Estimates, from a fitted model

Columns: ML-estimated Debye temperature θ_D [K]; ML-estimated atomic volume Ω [Å³]; ML-estimated thermal conductivity [W m⁻¹ K⁻¹]
La3In5Ag4Rh3 205 21.5 19.9
DyGeO 310 17.71 9.7
CaCu (R-3m, rhombohedral) 236 25.4 91
Nd3Si4Pd4 287 19.10 8.8
TbSi3Ir8 299 14.72 8.5
PrFeGe3 302 18.48 11.1
TaTe3 168 27.2 6.1
BaHfGe3 (P63/mmc) 270 23.0 9.5
Sr3N0.92O0.06In0.4Bi0.6 246 28.5 0.98
FePd2S2 268 15.13 2.16
CaEu2Sb2S2O14 373 13.52 3.66
Ta3Cl4 180 22.8 1.52
BaPb0.6Sn0.4O3 404 14.85 3.70
Lu3Mn3Ru 242 19.38 4.89
HoHf2Au 214 22.3 17.0
Ge16H14Ni3O12 306 13.86 4.59
Nb2GaLi3 333 16.69 18.0
NaSr2Se3 225 28.4 1.89
HfBr4 (hafnium(IV) bromide) 118 32.7 0.90
KRuP 234 23.9 12.4
CaCo1.86As1.9P0.1 284 16.35 15.6
Ca(AgC)2 280 16.93 12.3
Nb0.4Ca0.4CoSb 333 19.03 3.63
As2Cd2Yb 223 23.9 2.58